Approximate values from a learned model for known or invented materials

crystal; space group; system; theory; remark; result
orthorhombic V2Zn3Mo5O16; Cmcm; -; ML-r2SCAN and HSE06; -; high-frequency dielectric constant ε∞ 5.46
Sb2CoGa; Fm-3m; -; ML-r2SCAN meta-GGA; -; ΔEf 0.14 eV/atom
tetragonal Hf2MnFe; P4/mmm; (001) slab; an ML model of the study of adsorption in HSE06+D4 (starting from r2SCAN's structures); -; H adsorption energy (HSE06+D4) -0.94 eV
orthorhombic CsK3Rb4Te4O16; Ama2; -; ML-r2SCANh; -; high-frequency dielectric constant ε∞ 2.58
monoclinic Zn2Si3O8; C2/c; -; ML-r2SCAN meta-GGA; -; predicted band gap 4.57 eV
Si0.81Zr0.19O1.172N0.552 glass; -; -; ML-r2SCAN with HSE06's shift; "a learned potential made the glass; this method failed a lab check"; predicted optical band gap Eg from the Tauc plot 4.07 eV
B0.72Pb0.23Y0.05O0.567N0.545 glass; -; -; ML-r2SCAN+rVV10; a learned potential made the glass; Young modulus 62 GPa
NbIr deposited on boron phosphide (001); -; -; ML-r2SCAN with HSE06 band edges; this method failed a lab check; φBn 1.14 eV